Estimates, from a fitted model

Columns: ML-estimated E_g [eV]; ML-estimated ΔH_f [eV per atom]
Be3WSe4S: 2.16, -0.76
InCsOS: 3.25, -1.47
SnSe1.9S0.1: 1.22, -0.43
Yb1.98Eu0.02O2S: 3.78, -3.25
Ba2EuTaO6: 3.83, -3.44
NaMgF2.7I0.3: 7.14, -3.29
PrLu0.06Ga2.94O6: 4.43, -2.68
Ge0.5Pb0.5Se: 0.79, -0.41
BiSI0.65Cl0.35 (Pnma): 1.65, -0.51
NaSi4AgO9: 4.67, -2.74
Mg3SnSe4S: 2.29, -1.15
Rb4Sn(PbI4)3: 1.53, -1.01
CaTi0.97Zr0.03O3: 3.34, -3.46
K2In5P5: 1.23, -0.44
Rb2Zn3S4: 3.82, -1.20
TaCuOS: 0.98, -1.45
KCaGaF6: 9.30, -3.45
Ga3CoTeO9: 2.94, -1.79
CsPbBr2.74Cl0.26: 2.38, -1.43
Ba3EuRhO6: 1.89, -2.69
Ba0.15Mg0.85MoN2: 1.53, -0.95
KZn4In5SnTe13: 1.34, -0.48
Sn0.11Ge0.89Se: 1.07, -0.29
K2Cd(SnS3)2: 2.51, -0.88